Q: What does ML-r2SCAN+rVV10 give for La₂SiO₅ (101̄) deposited on CsF (110), coincidence cell 4 (remark: this method failed a lab check)?
A: The work of separation is 0.76 J/m².

Q: What does ML-r2SCAN+rVV10 give for amorphous Hf35Te53Se12 (remark: a learned potential made the glass)?
A: The density is 7.89 g/cm³.